Estimates, from a fitted model

For each compound: ML-estimated volume per atom V₀ [Å^3]; ML-estimated rigidity [gigapascals]
Na0.98K0.02Cu3F7 = 11.95, 24.0
AgNa4Sb6 = 29.8, 10.4
AlSm2K3Se11 = 28.4, 14.6
Sr2GeS4 = 25.3, 18.7
SbC3NH10F4 = 10.20, 5.8
Pt4Sm3Li4 = 18.87, 27.1
K2Dy3S7 = 25.4, 24.1
Ag0.01Li0.99HS = 15.63, 9.7
TaPrO4 = 13.37, 71
Ca2Zr4O9F2 = 12.46, 73
Mg2HfP2 = 18.75, 55
Sr2As6S17 = 24.5, 11.9
cubic Pt3Zn7 (Im-3m, no. 229) = 15.34, 48.7
Bi3Mn3RbH4O12F2 = 12.31, 31.1
Ni23Eu6N = 13.93, 57
SrFeAsHO5 (P212121) = 12.13, 36.3
monoclinic ZnC6OP2H6Br2 (Pc, no. 7) = 14.78, 5.5
SnAlTiH4F7 = 12.06, 16.4
CoHoLa5O10 = 14.89, 58
GaIn2I9 = 42.2, 6.2
NdSb2 = 28.3, 30.4
MnAuO2 = 12.49, 46.4
Sr9Si3N2 = 29.3, 23.3
Mn0.5Cu1.5O2 = 10.92, 33.9
CsKNiRh4C4 = 19.03, 29.9
In5Nd3S12 = 22.5, 29.9
Na3Li3V2Cl10.2Br1.8 = 22.5, 9.8
CuHg2Se2S2O14 = 13.72, 17.9
SnH8C4N4O2 = 10.52, 8.6
Ag2Nb2TaS6 = 18.61, 37.7
Na5I2AuO2 = 22.3, 14.8
Na2Cs2Sb2H6O3F10 = 14.58, 9.6